Neural-network predictions for materials that may not exist.

At the ML-r²SCAN level, Zn7Be8IrS16 [P1] shows an estimated dE_g^dir/d ln V of 0.87 eV.
At the ML-r²SCAN level, SmPt3Sb [I4mm] shows an average interband ε₂ between 800 and 2500 nm of 34.4.
At the ML-r2SCAN with HSE06 band edges level, Nd on Ca's site in CaCuP [P63/mmc] (in the growth that favours it most) (remark: further charges may be stable) shows a charge-state -1 formation energy (EF at the VB maximum) of 1.66 eV.
According to ML-r²SCAN, thallium(I) phosphate [P6₃] has a polaron binding energy Ep (holes) of 141 meV.
At the ML-r2SCAN+U level, Pb₂PtNi₇O₁₄ [Cmcm] shows an electronic DOS g(EF) of 0.212 per eV per atom.
According to ML-r2SCAN+rVV10, a-Si₂₂.₂P₇.₂Al₃.₃O₆₇.₃ (remark: a learned potential made the glass) has a mean number of nearest neighbours around a cation of 4.02.
At the ML-r2SCAN+rVV10 level, YPTeS₃ [P-1] shows a cohesive energy per atom with spin-orbit coupling (SOC) of 4.21 eV/atom.
According to ML-r²SCAN, WLaBO₆ [P2₁/c] has a first-order pressure coefficient of the electronic gap of -15 meV/GPa.
At the ML-r2SCAN+rVV10 level, SrPd2Ge [R-3m] shows a reflectivity at the dip of 38.1 %.
At the ML-r2SCAN+U shifted to the HSE06 gap level, RaFe3V2O8(OH)2 [R-3m] shows a refractive index at 589 nm for light polarized along c of 2.14.
At the ML-r²SCAN level, Ba5(BO3)3I [C2221] shows a Fröhlich polaron coupling constant for holes of 8.1.
According to ML-HSE06+SOC, Zn₀.₉₃₇₅Hg₀.₀₆₂₅Se/GaAs, coherently strained to (001)-oriented In₀.₃₇₅Al₀.₆₂₅As has an estimated Eg(GaAs) of 0.86 eV.